Surrogate-model predictions

Task: estimate the estimated HSE06 result for a nearest-neighbor pair of a F interstitial and Be at an Al site in alpha-Al2O3 (space group R-3c).
Answer: binding energy (attraction positive) for Be_Al(+1) + F_i(0) → Be_Al–F_i(+1) 1.33 eV

Task: estimate the ML-predicted HSE06 result for Zr on Si's site next to interstitial H in diamond cubic Si (space group Fd-3m).
Answer: binding energy for E_F pinned at the conduction band's bottom 0.61 eV

Q: What does ML-predicted DFT-HSE06 give for a complex of an interstitial vanadium atom and Mo incorporated on the Hf sublattice in m-hafnium oxide?
A: The binding energy of the complex (n-type limit, EF = Ec, positive = bound) is 0.75 eV.